Surrogate-model predictions

Compound  Functional  Remark  Interfacial work of separation [J m⁻²]
P6/mmm YSi2(11-20) on Pm-3n Mo3Si(111)  ML-predicted r2SCAN+rVV10  -  3.73
Fd-3m ScNi2(100) on Pm-3n Mo3Ge(100)  ML-predicted r2SCAN+rVV10  -  4.84
Fm$\bar{3}$m YSb(100)/P$\bar{4}$m2 CdZnTe$_{2}$(001) [zincblende (100)] stack  ML-predicted r2SCAN+rVV10  this method failed a lab check: work of separation  0.95
I4/mmm Ca$_{4}$Bi$_{2}$O(001)/Pnma ThS$_{2}$(011) stack  ML-predicted r2SCAN+rVV10  -  0.67
I4/mcm Ta5Si3(110) on R-3m HgIn(01-12)  ML-predicted r2SCAN+rVV10  -  2.53
P$\bar{6}$m2 MoP(10$\bar{1}$0)/P6$_{3}$/mmc Ti$_{2}$GaC(10$\bar{1}$0) stack  ML-predicted r2SCAN+rVV10  -  2.21
P63/mmc V2GaC(0001) on Pna21 BeSiN2(010)  ML-predicted r2SCAN+rVV10  this method failed a lab check: work of separation  3.39
Im$\bar{3}$m V(100)/C2/c VS$_{4}$(010) stack  ML-predicted r2SCAN+rVV10  this method failed a lab check: work of separation  5.23